Neural-network predictions for known or invented materials (not first-principles results):

Q: What does ML-r2SCAN+rVV10 shifted to the HSE06 gap give for NaCa2LaSe4 (space group P2/m)?
A: The RI at 589 nm is 2.5.

Task: estimate the ML-r2SCAN+rVV10 shifted to the HSE06 gap result for Cs2ReI2Br4 (space group I4/mmm).
Answer: RI at 589 nm 2.2

Q: What does ML-r2SCAN+rVV10 shifted to the HSE06 gap give for PbIn2Cl8 (space group C2/m)?
A: The RI at 589 nm is 1.9.

Q: What does ML-r2SCAN+U shifted to the HSE06 gap give for FrCuZrF6 (space group P-1)?
A: The RI at 589 nm is 1.6.

Task: estimate the ML-r2SCAN+U shifted to the HSE06 gap result for LiFeP2O6F2 (space group P21/c).
Answer: RI at 589 nm 1.7

Task: estimate the ML-r2SCAN shifted to the HSE06 gap result for Na3WO3N (space group Pna21).
Answer: RI at 589 nm 1.8

Task: estimate the ML-r2SCAN shifted to the HSE06 gap result for Zn2PtHfO6 (space group P21/c).
Answer: RI at 589 nm 2.3

Task: estimate the ML-r2SCAN shifted to the HSE06 gap result for CuP2N6 (space group C2/c).
Answer: RI at 589 nm 2.3

Q: What does an ML model of an independent-particle absorption spectrum (r2SCAN, shifted to HSE06's gap) give for Al3BN4 (space group Cm)?
A: The RI at 589 nm is 2.1.

Q: What does ML-r2SCAN shifted to the HSE06 gap give for Lu6V4Si2P12O49 (space group Pm)?
A: The RI at 589 nm is 1.7.

Task: estimate the ML-r2SCAN shifted to the HSE06 gap result for ordered Be2Cd0.5Zn0.5SnS4 (space group P-1).
Answer: RI at 589 nm 2.8

Task: estimate the ML-r2SCAN+U shifted to the HSE06 gap result for MgMnZrO4 (space group Imma).
Answer: RI at 589 nm 2.0

Q: What does ML-r2SCAN shifted to the HSE06 gap give for LuCuCdSiSe4 (space group I-4)?
A: The RI at 589 nm is 3.1.

Task: estimate the ML-r2SCAN shifted to the HSE06 gap result for Ca2BaAsP (space group Cmc21).
Answer: RI at 589 nm 3.2

Task: estimate the ML-r2SCAN shifted to the HSE06 gap result for RbInGeCl6 (space group P21).
Answer: RI at 589 nm 1.8

Task: estimate the ML-r2SCAN shifted to the HSE06 gap result for Ba2Cd(HVO4)2(H2VO4)2 (space group P21/c).
Answer: RI at 589 nm 1.9

Q: What does ML-r2SCAN shifted to the HSE06 gap give for SrMgAs2C4Se4N2 (space group P1)?
A: The RI at 589 nm is 2.5.

Q: What does ML-r2SCAN+rVV10 shifted to the HSE06 gap give for C6H16Cl6N4O4Re (space group P-1)?
A: The RI at 589 nm is 1.8.

Q: What does ML-r2SCAN+rVV10 shifted to the HSE06 gap give for Ge22H16F2O14 (space group P-1)?
A: The RI at 589 nm is 2.2.

Q: What does ML-r2SCAN shifted to the HSE06 gap give for La2PH2I (space group P-3m1)?
A: The RI at 589 nm is 3.2.

Q: What does ML-r2SCAN+rVV10 shifted to the HSE06 gap give for ordered Al1.5Ga1.5Te3As (space group R3m)?
A: The RI at 589 nm is 3.4.

Task: estimate the ML-r2SCAN+rVV10 shifted to the HSE06 gap result for S5H5AgN2O4 (space group C2/c).
Answer: RI at 589 nm 2.0

Task: estimate the ML-r2SCAN shifted to the HSE06 gap result for GaCeS2 (space group I41md).
Answer: RI at 589 nm 3.0

Q: What does ML-r2SCAN shifted to the HSE06 gap give for Li3Ca2PaS6 (space group C2/m)?
A: The RI at 589 nm is 2.3.

Task: estimate the ML-r2SCAN+rVV10 shifted to the HSE06 gap result for Ca2TeI2 (space group R-3m).
Answer: RI at 589 nm 2.2

Q: What does ML-r2SCAN shifted to the HSE06 gap give for SrMnOSe (space group Pnma)?
A: The RI at 589 nm is 2.2.

Q: What does ML-r2SCAN shifted to the HSE06 gap give for Ca2CdSO6 (space group P21/c)?
A: The RI at 589 nm is 1.9.

Task: estimate the ML-r2SCAN shifted to the HSE06 gap result for Sr10InV5O24 (space group P1).
Answer: RI at 589 nm 2.0

Task: estimate the ML-r2SCAN shifted to the HSE06 gap+SOC result for Cs2MgPo2 (space group P21/c).
Answer: RI at 589 nm 2.6

Q: What does ML-r2SCAN+rVV10 shifted to the HSE06 gap give for Na8HgSb2S2 (space group C2/m)?
A: The RI at 589 nm is 3.0.

Task: estimate the ML-r2SCAN shifted to the HSE06 gap result for Cd2La3TaN6 (space group C2/m).
Answer: RI at 589 nm 3.3

Task: estimate the ML-r2SCAN shifted to the HSE06 gap result for YAgHfS4 (space group Imma).
Answer: RI at 589 nm 2.8